Machine-learning estimates, not calculations

## cubic Li2Se (110) with a 3C-Ag (100) overlayer
ML-r2SCAN+rVV10 results
remark: this method failed a lab check: work of separation
work of separation: 0.8 J m⁻²